Machine-learning estimates, not calculations

Pnma PtGe(001) on R-3m Bi2GeTe4(0001) by ML-predicted r2SCAN+rVV10 (remark: this method failed a lab check: work of separation) => work of separation 0.55 J/m²
film of TiSi<sub>2</sub>(001) [Cmcm] on hexagonal CrSb(10-10) by ML-predicted r2SCAN+rVV10 => work of separation 1.78 J/m²
film of tetragonal Ni<sub>2</sub>B(110) on rhombohedral Al<sub>2</sub>O<sub>3</sub>(0001) by ML-predicted r2SCAN+rVV10 (remark: this method failed a lab check: work of separation) => work of separation 1.69 J/m²
film of monoclinic Hf<sub>2</sub>Te(001) on hexagonal NbSe<sub>2</sub>(0001) by ML-predicted r2SCAN+rVV10 => work of separation 1.05 J/m²
film of C15 PrMg<sub>2</sub>(111) on C15 ZrW<sub>2</sub>(111) by ML-predicted r2SCAN+rVV10 => work of separation 3.34 J/m²
P4/mmm CoPt(101) on Cmcm ZrTe5(010) by ML-predicted r2SCAN+rVV10 => work of separation 0.94 J/m²
film of hexagonal Co(0001) on tetragonal VNi<sub>3</sub>(101) by ML-predicted r2SCAN+rVV10 => work of separation 5.05 J/m²
Fm-3m SrF2(111) on P42/nmc ZrO2(101) by ML-predicted r2SCAN+rVV10 => work of separation 0.98 J/m²